Estimated by a model fitted to DFT

Crystal	Functional	Remark	Work of separation [J/m²]
hexagonal Zr5Al3C(0001) on hexagonal PbI2(0001)	ML-estimated r²SCAN+rVV10	this method failed a lab check: work of separation	1.41